Learned estimates of DFT results for real and hypothetical materials (not simulated directly).

According to ML-r2SCAN+rVV10, AgGaSnSe4 (I-4) has a hole effective mass mh* of 0.85 mₑ.
According to ML-DFT-HSE06, tetragonal P1 S1 Ti1 (P4/nmm, no. 129) has a predicted band gap of 0.00 eV.